## tetragonal Cs₂KAuO₂ in P4₂/mnm
ML-r²SCAN+rVV10 shifted to the HSE06 gap results
index of refraction at 589 nm for light polarized perpendicular to the c-axis: 1.95